compound, symmetry, system, theory, remark, result
C9H13LaN4O9, P-1, -, ML-r2SCAN+rVV10, -, ΔH_f -0.83 eV/atom
RbCo16Sn2, Pmmn, (001) surface, ML-RPBE, -, energy of hydrogen adsorption with the revised Perdew–Burke–Ernzerhof (RPBE) functional -0.02 eV
AgSn15Te16, Im-3m, -, ML-r2SCAN+rVV10, -, ΔH_f -0.26 eV/atom
amorphous Si67Y33 oxynitride with 28% N, -, -, an ML model of a learned potential, -, mass density (ρ) 3.54 g/cm3
ZnSnSb2, I-42d, Ge on Sb's site, ML-HSE, further charges may be stable, acceptor ionization energy (0/−1) 0.00 eV
LaP7, P21/c, "(001) facet, from the bulk band edges", ML-r²SCAN, -, ionization potential 5.29 eV
TlCrP2S7, C2, -, ML-r²SCAN, -, hole effective mass 3.3 m_e
GaLa–a-Al2O3 interface, -, -, ML-r²SCAN, a learned potential made the glass; this method failed a lab check, effective work function (EWF) 3.34 eV
Si0.71875Ge0.25Sn0.03125–Ge heterointerface on a (001) Si0.5Ge0.5 substrate, -, -, ML-HSE06 with spin–orbit coupling, this method failed a lab check, hole barrier from Si0.71875Ge0.25Sn0.03125 into Ge -0.63 eV
amorphous Si0.5Mg0.5O0.56N0.63, -, -, ML-r2SCAN+rVV10, a learned potential made the glass, formation energy relative to the pure elements -1.98 eV/atom
Ni5Ge2Si, I4/mmm, (114) facet, ML-r²SCAN, -, E_vac − E_F 4.89 eV
CuBeGaSe3, I-4m2, 300 K, ML-r²SCAN, -, lattice thermal conductivity κ_l in the absence of isotopic disorder 11.2 W/m·K